Neural-network predictions for real and hypothetical materials (not simulated directly):

When triclinic NbO16Si7 [P1] is calculated with ML-r²SCANh, the ΔHf is -3.0 eV atom⁻¹. When Ag2B2Se3S [C2] is calculated with ML-DD-r²SCANH with spin-orbit coupling, the estimated electronic band gap is 2.7 eV. We ran ML-r²SCAN with HSE06 band edges on CoSi2 on O-terminated diamond(001) (remark: this method failed a lab check) and found that its electron barrier height is 3.0 eV. We ran ML-r²SCAN with HSE06 band edges on Nb6C5 deposited on β-Ga2O3(-201) (remark: this method failed a lab check) and found that its electron barrier height is 0.0 eV. When amorphous TmN0.78O0.33 in contact with 4H-SiC is calculated with ML-r²SCAN with hybrid band edges (remark: a learned potential made the glass; this method failed a lab check; 4f levels left out), the conduction band discontinuity ΔEc (positive if higher in the insulator) is -0.6 eV. When triclinic I2La2O4Si [P-1] is calculated with ML-r²SCAN+rVV10, the bulk modulus B0 is 40 GPa. When a-La-Zr-Bi-O (cation ratio La:Zr:Bi = 54:39:7) is calculated with ML-r²SCAN+rVV10 (remark: a learned potential made the glass), the formation energy is -3.6 eV atom⁻¹. We ran ML-DFT-PBEsol on the (120) surface of CaVO3 [Pnma] and found that its surface energy σ is 1.1 J m-2. When the P_Si defect in monoclinic Ca3HfO9Si2 [P21/c] is calculated with ML-r²SCAN with HSE06 band edges (remark: further charges may be stable), the charge-state transition level (1+/0) referenced to the VBM is 5.2 eV. When C49-TiSi2 deposited on GaN(000-1) is calculated with ML-DFT-r2SCAN, the specific interfacial energy is 0.8 J m-2. We ran ML-DFT-r2SCAN on TaNi2Ga deposited on AlGaSb2(110) and found that its specific interfacial energy is 0.8 J m-2. When PdPb2 deposited on In2AsP(110) is calculated with ML-DFT-r2SCAN, the specific interfacial energy is 0.6 J m-2. When trigonal MgNb2Os3 [P-3m1] is calculated with ML-DFT-r2SCAN, the modulus of rigidity is 133 GPa. When LaCuF5 [C2/c] is calculated with ML-DFT-r2SCAN, the modulus of rigidity is 23 GPa. We ran ML-DFT-r2SCAN on a single titanium impurity atom in hexagonal Zr [P63/mmc] and found that its heat of solution ΔH_sol from the pure element is 0.3 eV. We ran ML-DFT-r2SCAN on the Ge_Cd + Cd_Ge antisite pair in monoclinic Cd2Ge3O8 [C2/m] (charge: 0) and found that its E_f (close antisite pair) is 3.1 eV. We ran ML-DFT-r2SCAN on monoclinic C3Sc2Ta2 [C2/m] and found that its modulus of rigidity is 134 GPa. When the Ag_i defect in tetragonal AgK5O2S [P4/mmm] (in the growth regime where the defect forms most readily) is calculated with ML-r²SCAN with HSE06 band edges (remark: further charges may be stable), the ΔHf (EF = E_VBM + Eg/2) is 1.9 eV. When amorphous SrO in contact with 4H-SiC is calculated with ML-r²SCAN with hybrid band edges (remark: a learned potential made the glass; this method failed a lab check), the conduction band discontinuity ΔEc (positive if higher in the insulator) is -0.8 eV. We ran ML-DFT-r2SCAN on the (11-20) surface of Y2Ni7B3 [P6/mmm] and found that its surface energy σ is 2.2 J m-2. We ran ML-r²SCAN+rVV10 on the Cd_S + S_Cd antisite pair in cubic ordered CdS0.25Se0.75 [P-43m] (charge: 0) and found that its E_f (close antisite pair) is 5.1 eV. We ran ML-r²SCAN+rVV10 on rhombohedral ordered YTe0.5Se0.5 [R3m] and found that its bare plasma frequency ωpl is 0.9 eV. When the KTaO3/LaScO3 heterojunction on SrTiO3(001) is calculated with an ML model of a dielectric-dependent hybrid+SOC (remark: this method failed a lab check), the conduction band discontinuity ΔEc (positive if higher in the second layer) is 2.7 eV. We ran ML-r²SCAN+rVV10 on trigonal Cl6HfKLi [P-31c] and found that its electron effective mass m* is 11 mₑ.